Surrogate-model predictions

crystal, functional, remark, work of separation [J/m²]
trigonal SrMg₂As₂ (0001) grown on rhombohedral NiTiO₃ (0001), estimated r2SCAN+rVV10, -, 1.67
hexagonal Be (0001) grown on hexagonal ZnO (10-10), estimated r2SCAN+rVV10, this method failed a lab check: work of separation, 1.98
cubic SrCl₂ (111) grown on SiO₂ (101) (I-42d), estimated r2SCAN+rVV10, -, 1.47
cubic Mo₃Ge (100) grown on monoclinic Ta₂Te₃ (20-1), estimated r2SCAN+rVV10, -, 1.57